These calculated values have been blurred a little, so none is exact.

Modelling the interface of β-AlGaO3 with β-Al1.5Ga0.5O3 on β-AlGaO3(−201) (remark: this method failed a lab check: barrier for holes) with approximate dielectric-dependent hybrid + SOC, one finds that the valence band discontinuity ΔEv (positive if higher in β-AlGaO3) is about 0.3 eV.
For the n-type Schottky barrier of BaPd(010)/FeSi(100) (remark: this method failed a lab check: a barrier's change between two metals on one substrate), approximate r2SCAN+rVV10 with HSE06 band edges yields 0.4 eV.
If you need the conduction band discontinuity ΔEc (positive if higher in LaOBr) for a LaOBr/WTeS van der Waals heterostructure, approximate r2SCAN+rVV10 with HSE06 band edges gives 2.4 eV.
If you need the association energy (> 0 is attractive) for V_O× + H_i′ ⇌ (V_O-H_i)′ for the vacancy-H pair (V_O–H_i) in cubic scandium(III) oxide (#206), approximate r²SCAN gives about 0.2 eV.
The approximate r2SCAN+rVV10 with HSE06 band edges prediction for the valence band discontinuity ΔEv (positive if higher in Li2CeN2) of P-3m1 Li2CeN2(0001) on R3m InSe(0001) is about 0.87 eV.
Turning to the Ca0.7Si0.3O1.11N0.12/InP insulator-semiconductor interface (remark: a learned potential made the glass; this method failed its lab check), the approximate r2SCAN with hybrid band edges valence band discontinuity ΔEv (positive if higher in InP) amounts to about 0.9 eV.
